Predictions of a model fitted to DFT for real and hypothetical materials (not simulated directly):

With ML-r²SCAN+rVV10, we obtain for a-C61H39 (density 2.468 g/cm³) (remark: a learned potential made the glass) a modulus of elasticity of 387 GPa.